Surrogate-model predictions for possibly hypothetical materials.

La₁₂TiV₃Bi₉Se₁₁ (Pmmm, no. 47)
functional: ML-r2SCAN
magnon bandwidth: 94 meV

BiOBr (001) deposited on Ge₂As₂Te₅ (0001)
functional: ML-r2SCAN+rVV10 with HSE06 band edges
conduction offset (film less substrate): -0.61 eV

Ba₆InCu₂Ru₃O₁₈ (P1, no. 1)
functional: ML-r2SCAN
net moment: 0.012 μB per atom

strontium palladium oxide SrPdO₃ (C2/c, no. 15)
functional: ML-r2SCAN shifted to the HSE06 gap
birefringence at long wavelengths: 0.34

barium tungsten oxide Ba₆W₃O₁₄ (P3, no. 143)
functional: ML-r2SCAN+U shifted to the HSE06 gap
direct absorption at 589 nm: 1.1 per μm

MoPoS₃Cl (P1̄, no. 2)
functional: ML-r2SCAN+rVV10 shifted to the HSE06 gap
onset of direct absorption at 10 per μm: 2.21 eV

Ba₃HfTa₂Ag₂S₁₁ (P2₁/m, no. 11)
functional: ML-r2SCAN
r2SCAN gap without the coupling: 0.89 eV

gold hafnium sulfide AuHf₂S₄ (Fd3̄m, no. 227)
functional: ML-r2SCAN
hydrostatic bulk modulus: 96 GPa